Properties predicted by machine learning for materials that may not exist (not calculations):

crystal; method; remark; ideal work of separation [J/m2]
PtSb(10-10) with a BaCu2S2(100) overlayer; ML-r2SCAN+rVV10; this method failed a lab check; 1.20